{"formula": "Ru(0001) on Al-terminated 211 MAX-structured Nb₂AlC(0001)", "xc": "ML-r2SCAN+rVV10", "remark": "this method failed a lab check", "work of interfacial separation per unit area [J m⁻²]": 4.85}
{"formula": "orthorhombic Y₄C₅(010)/orthorhombic Si₂N₂O(100) stack", "xc": "ML-r2SCAN+rVV10 with HSE06 band edges", "remark": "this method failed a lab check", "Schottky barrier Φ_n [eV]": 3.09}
{"formula": "NbCoRu", "sg": "P63/mmc", "case": "(10-12) surface", "xc": "ML-GGA-PBEsol", "WF [eV]": 4.57}
{"formula": "H₂₀C₂₃I₄N₂O₅", "sg": "P-1, No. 2", "xc": "ML-r2SCAN+rVV10", "CBM effective mass [m_e]": 7.9}
{"formula": "Zr", "sg": "Im-3m, No. 229", "case": "Ag at infinite dilution", "xc": "ML-r²SCAN", "enthalpy of solution from the pure element [eV]": 0.10}
{"formula": "Y₄GeAsSe₂", "sg": "P2/m, No. 10", "xc": "ML-r²SCAN", "plasma energy [eV]": 3.85}
{"formula": "Au₅CuSe₃", "sg": "C2/m, No. 12", "case": "(101)-oriented surface", "xc": "ML-r²SCAN", "WF [eV]": 5.27}
{"formula": "BiOsTa", "sg": "Pnma, No. 62", "xc": "ML-r²SCAN", "bulk modulus B [GPa]": 88}
{"formula": "amorphous SiO2/HfO2 with an oxide layer of 50% Be and 50% Ge", "xc": "ML-r²SCAN", "remark": "a learned potential made the glass; this method failed a lab check; the HfO2 is largely crystalline", "change in threshold voltage [V]": 0.089}
{"formula": "amorphous Si75Y16B9 oxynitride with 14% N", "xc": "ML-r2SCAN+rVV10", "remark": "a learned potential made the glass", "ΔE_form [eV per atom]": -2.76}
{"formula": "Ba₂BO", "sg": "Pmna, No. 53", "xc": "ML-r2SCAN+rVV10", "modulus of rigidity (G) [GPa]": 8.9}
{"formula": "P₃Se₄", "sg": "P-4m2, No. 115", "xc": "ML-r²SCAN", "plasma energy [eV]": 3.24}